Working with ThNBr? Remember its ML-estimated volume per atom is 21 Å³ per atom.